Surrogate-model predictions for known or invented materials.

| compound | space group | functional | result |
|---|---|---|---|
| tetragonal Sr2ScO3Cl (001) surface | P4/nmm | ML-r²SCAN | ionization potential (IP) 6.41 eV |
| tetragonal Te3PdRh8 | I4/mmm | ML-r2SCAN, quasi-harmonic to first order | αV/3 at 300 K (r2SCAN) 11.0 10⁻⁶/K |